Estimated by a model fitted to DFT

Task: estimate the ML-predicted HSE06 result for a defect pair of Se at the N position and Cl at the N position (Se(N)–Cl(N)) in α-GaN.
Answer: pairing energy ((Cl(N)-Se(N)) (q = +3) from Cl(N) (q = +2) + Se(N) (q = +1), energy released on pairing) -0.81 eV

Task: estimate the ML-estimated HSE06 result for a defect pair of Se at the N position and F at the N position (Se(N)–F(N)) in hexagonal BN.
Answer: pairing energy ((F(N)-Se(N)) (q = +3) from F(N) (q = +2) + Se(N) (q = +1), energy released on pairing) -1.53 eV

Q: What does ML-HSE06 give for La on Zr's site next to Mg on Zr's site in ZrSiO4 in I41/amd (remark: shallow levels aren't counted)?
A: The transition level ε(0/+) measured from the VBM is 0.26 eV.

Q: What does ML-estimated HSE06 give for Sb on Si's site next to interstitial Fe in diamond cubic Si in Fd-3m (remark: shallow levels aren't counted)?
A: The transition level ε(+/2+) measured down from the CBM is 0.8 eV.

Task: estimate the estimated HSE06 result for Lu on Hf's site next to interstitial Co in HfO2 in Pca21 (remark: shallow levels aren't counted).
Answer: transition level ε(4−/3−) measured from the VBM 5.97 eV

Task: estimate the surrogate HSE06 result for Si on C's site next to interstitial C in C in Fd-3m (remark: shallow levels aren't counted).
Answer: transition level ε(2−/−) measured from the VBM 4.59 eV

Task: estimate the estimated HSE06 result for a defect pair of F at the S position and Cl at the S position (F(S)–Cl(S)) in 2H-MoS2 in P63/mmc.
Answer: pairing energy ((Cl(S)-F(S)) (q = +1) from Cl(S) (q = +1) + F(S) (q = 0), energy released on pairing) 0.22 eV

Q: What does ML-HSE06 give for a defect pair of the O interstitial and Be at the Si position (O(i)–Be(Si)) in 3C-CSi in F-43m (remark: shallow levels aren't counted)?
A: The transition level ε(−/0) measured from the VBM is 1.17 eV.

Task: estimate the ML-estimated r²SCAN result for diffusion of the Fe(Sn)-Va(Sn) complex in rutile O2Sn in P42/mnm (charge state -4).
Answer: migration barrier 2.44 eV

Task: estimate the surrogate r²SCAN result for Ge diffusing interstitially in θ-Al2O3 in C2/m (charge state +2).
Answer: migration barrier 0.93 eV

Q: What does ML-estimated HSE06 give for a defect pair of the Be interstitial and Mg at the Zr position (Be(i)–Mg(Zr)) in monoclinic O2Zr?
A: The pairing energy ((Mg(Zr)-Be(i)) (q = -2) from Mg(Zr) (q = -2) + Be(i) (q = 0), energy released on pairing) is 0.51 eV.

Q: What does surrogate HSE06 give for a defect pair of the H interstitial and Nb at the Al position (H(i)–Nb(Al)) in wurtzite AlN?
A: The pairing energy ((Nb(Al)-H(i)) (q = +1) from Nb(Al) (q = +2) + H(i) (q = -1), energy released on pairing) is 2.27 eV.